crystal	symmetry	system	functional	remark	result
Na2TiS3	P1	-	ML-r²SCAN	-	electron band mass 2.5 m0
Ba10Sb4TeS3	Ima2	(101) surface	ML-r2SCAN+rVV10	-	surface formation energy 0.6 J/m^2
N4SeTe5	R-3m	-	ML-r2SCAN+rVV10	-	estimated E_g 0.0 eV
a-Ge22Si8As14Te37Se19	-	-	an ML model of a learned potential	-	mass density ρ_m 4.7 g/cm^3
Na2HfTe3	C2/m	-	ML-r²SCAN	-	formation energy from the elements -1.1 eV per atom
RbScOI2	P4/nmm	-	ML-r2SCAN+rVV10	-	electron band mass 1.4 m0
amorphous Ga96Ti4 oxynitride with 18% N	-	-	ML-r²SCAN	a learned potential made the glass	estimated gap with tail states 2.6 eV
Sb	R-3m	dilute Cr solute	ML-r2SCAN+rVV10	-	solution energy relative to the elemental solute 1.0 eV